Estimated by a model fitted to DFT

Calculations on a complex of Au replacing C and Li at an interstitial site (Au_C–Li_i) in 4H-CSi with ML-HSE06 yield a complex binding energy (Au_C⁺¹ + Li_i⁺¹ → (Au_C-Li_i)⁺², energy released on pairing) of 0.34 eV. Calculations on a complex of Sn replacing W and Ta replacing W (Sn_W–Ta_W) in 2H-Se2W [P63/mmc] with surrogate HSE06 yield a complex binding energy (Sn_W⁻¹ + Ta_W⁻¹ → (Sn_W-Ta_W)⁻², energy released on pairing) of -0.48 eV. With estimated HSE06, we obtain for interstitial Cu next to interstitial Na in zinc-blende GaAs [F-43m] a complex binding energy (n-type limit, EF = Ec, energy released on pairing) of 0.6 eV. With estimated HSE06, we obtain for a complex of Ga replacing Hf and Na replacing Hf (Ga_Hf–Na_Hf) in ordered Hf0.5Zr0.5O2 [Pc] (ordered alloy) a complex binding energy (Ga_Hf⁰ + Na_Hf⁰ → (Ga_Hf-Na_Hf)⁰, energy released on pairing) of 1.12 eV.